Surrogate-model predictions

estimated r2SCAN+rVV10 predicts that DyH2(111) (Fm-3m) grown on HgIn(01-12) (R-3m) has an interfacial work of separation of 1.49 J/m².